Approximate values: calculated results with some random noise added.

Evaluating the pairing energy for (C$_{O}$–Cu$_{i}$) (q = -3) from C$_{O}$ (q = -2) + Cu$_{i}$ (q = -1) (isolated defects minus complex) for the C$_{O}$–Cu$_{i}$ center in α-alumina (R-3c) (remark: the host may rearrange around C_O–Cu_i(-3); the host may rearrange around Cu_i(-1); a level of C_O–Cu_i may be missing) with approximate HSE06 gives 0.83 eV.
Evaluating the pairing energy for (Li$_{Mg}$–Na$_{Mg}$) (q = -2) from Li$_{Mg}$ (q = -1) + Na$_{Mg}$ (q = -1) (isolated defects minus complex) for the Li$_{Mg}$–Na$_{Mg}$ center in rocksalt magnesium oxide with approximate HSE06 gives about -0.4 eV.
With exchange and correlation described by approximate HSE06, the pairing energy for E$_{F}$ at midgap (isolated defects minus complex) for the Al$_{Ga}$–Al$_{Ga}$ center in wurtzite gallium nitride is 0.03 eV.
For the P$_{C}$–S$_{C}$ center in C (carbon) (Fd-3m) (remark: P_C–S_C(+3) may not be converged), approximate HSE06 gives the pairing energy for (P$_{C}$–S$_{C}$) (q = +3) from P$_{C}$ (q = +1) + S$_{C}$ (q = +2) (isolated defects minus complex) as -3.05 eV.
For the pairing energy for (Mg$_{Al}$–V$_{Al}$) (q = -1) from Mg$_{Al}$ (q = -1) + V$_{Al}$ (q = 0) (isolated defects minus complex) of the Mg$_{Al}$–V$_{Al}$ center in theta-alumina (C2/m) (remark: Mg_Al–v_Al can rearrange into a lower defect), approximate PBE0 yields 0.39 eV.
